Estimated by a model fitted to DFT

Task: estimate the ML-predicted r²SCAN+rVV10 result for an orthorhombic YGe3(001)/trigonal CaMg2Bi2(0001) stack (remark: this method failed a lab check: work of separation).
Answer: work of separation 1.1 J/m²

Q: What does ML-predicted r²SCAN+rVV10 give for a fcc Cu(110)/orthorhombic perovskite CaMnO3(010) stack (remark: this method failed a lab check: work of separation)?
A: The work of separation is 2.1 J/m².

Q: What does ML-predicted r²SCAN+rVV10 give for I41/amd Mo2N(101) on Cmce Ga(100)?
A: The work of separation is 3.7 J/m².

Task: estimate the ML-predicted r²SCAN+rVV10 result for the HfC(001)/Ni(111) interface (remark: this method has passed no lab check, and failed one on pairs that react).
Answer: work of separation 3.1 J/m²

Q: What does ML-predicted r²SCAN+rVV10 give for a delafossite PtCoO2(0001)/tetragonal FeNi(101) stack?
A: The work of separation is 5.8 J/m².

Task: estimate the ML-predicted r²SCAN+rVV10 result for a β-Co(111)/orthorhombic ZrPtGe(001) stack.
Answer: work of separation 3.7 J/m²

Q: What does ML-predicted r²SCAN+rVV10 give for a tetragonal Nb21S8(100)/bct In(101) stack?
A: The work of separation is 2.1 J/m².

Task: estimate the ML-predicted r²SCAN+rVV10 result for a palmierite-type Ba3V2O8(0001)/rhombohedral B6P(0001) stack.
Answer: work of separation 0.3 J/m²

Task: estimate the ML-predicted r²SCAN+rVV10 result for P63/mmc Ho(0001) on Ibam Ba2ZnAs2(110) (remark: this method failed a lab check: work of separation).
Answer: work of separation 1.4 J/m²

Q: What does ML-predicted r²SCAN+rVV10 give for an orthorhombic CoGe2(110)/orthorhombic ScAlN2(010) [wurtzite (10-10)] stack (remark: this method failed a lab check: work of separation)?
A: The work of separation is 2 J/m².

Task: estimate the ML-predicted r²SCAN+rVV10 result for a cubic MgAu(111)/hexagonal WS2(0001) stack (remark: this method failed a lab check: work of separation).
Answer: work of separation 0.7 J/m²

Q: What does ML-predicted r²SCAN+rVV10 give for the ZrO2-ended BaZrO3(001)/Mo(110) interface (remark: this method failed a lab check: a work of adhesion's change between two substrates)?
A: The work of separation is 1.4 J/m².

Task: estimate the ML-predicted r²SCAN+rVV10 result for a body-centered cubic Nb(100)/tetragonal K2HgO2(001) stack (remark: this method failed a lab check: work of separation).
Answer: work of separation 3 J/m²

Q: What does ML-predicted r²SCAN+rVV10 give for a tetragonal K2PtCl4(001)/rhombohedral SrZrN2(10-14) stack?
A: The work of separation is 0.5 J/m².

Task: estimate the ML-predicted r²SCAN+rVV10 result for a hexagonal Hf5Ge3(10-10)/orthorhombic BaPd(010) stack.
Answer: work of separation 1.9 J/m²

Q: What does ML-predicted r²SCAN+rVV10 give for a body-centered cubic K(110)/cubic InP(100) stack (remark: this method failed a lab check: work of separation)?
A: The work of separation is 1.2 J/m².

Q: What does ML-predicted r²SCAN+rVV10 give for a cubic LaB6(111)/cubic LaPd3(111) stack?
A: The work of separation is 2.8 J/m².

Task: estimate the ML-predicted r²SCAN+rVV10 result for P42/mnm TaO2(100) on Fm-3m LiF(100) (remark: this method failed a lab check: work of separation).
Answer: work of separation 0.3 J/m²

Task: estimate the ML-predicted r²SCAN+rVV10 result for Fm-3m Mg2Si(111) on R-3m Bi2Te3(0001).
Answer: work of separation 0.7 J/m²

Q: What does ML-predicted r²SCAN+rVV10 give for a hexagonal Ti(10-11)/cubic TiN(100) stack?
A: The work of separation is 3.5 J/m².

Task: estimate the ML-predicted r²SCAN+rVV10 result for a rhombohedral Sr2NBr(10-14)/α-Li2O(111) stack.
Answer: work of separation 0.4 J/m²

Q: What does ML-predicted r²SCAN+rVV10 give for a tetragonal TaMoN(001)/PbFCl-type LaSF(001) stack (remark: this method failed a lab check: work of separation)?
A: The work of separation is 0.8 J/m².

Q: What does ML-predicted r²SCAN+rVV10 give for the Mo2N(101)/NiAl(110) interface (remark: this method has passed no lab check, and failed one on pairs that react)?
A: The work of separation is 3 J/m².

Task: estimate the ML-predicted r²SCAN+rVV10 result for Fm-3m YB12(100) on I4/mmm Sr4P2O(001) (remark: this method failed a lab check: work of separation).
Answer: work of separation 1.2 J/m²

Task: estimate the ML-predicted r²SCAN+rVV10 result for a cubic GeTe(110)/orthorhombic Rb2P3(111) stack.
Answer: work of separation 0.5 J/m²

Task: estimate the ML-predicted r²SCAN+rVV10 result for a hexagonal Hf3Al3C5(0001)/WC-type ZrTe(11-20) stack.
Answer: work of separation 1.9 J/m²

Q: What does ML-predicted r²SCAN+rVV10 give for an α-Co2Si(001)/orthorhombic BiTaO4(010) stack (remark: this method failed a lab check: work of separation)?
A: The work of separation is 0.7 J/m².

Q: What does ML-predicted r²SCAN+rVV10 give for the GaN(11−20)/K(110) interface (remark: this method failed its lab check)?
A: The work of separation is 0.8 J/m².

Task: estimate the ML-predicted r²SCAN+rVV10 result for a hexagonal TaB2(0001)/rhombohedral CaSnF6(01-12) stack (remark: this method failed a lab check: work of separation).
Answer: work of separation 2.4 J/m²

Q: What does ML-predicted r²SCAN+rVV10 give for P4/mbm Mo3B2(100) on I-43m Ca4Al6O13(100) (remark: this method failed a lab check: work of separation)?
A: The work of separation is 1.6 J/m².

Q: What does ML-predicted r²SCAN+rVV10 give for an orthorhombic HfSi(210)/cubic MgTe2(100) stack (remark: this method failed a lab check: work of separation)?
A: The work of separation is 1.1 J/m².

Task: estimate the ML-predicted r²SCAN+rVV10 result for the N-ended Ta2N(−12−11)/Os(0001) interface (remark: this method has passed no lab check, and failed one on pairs that react).
Answer: work of separation 4.4 J/m²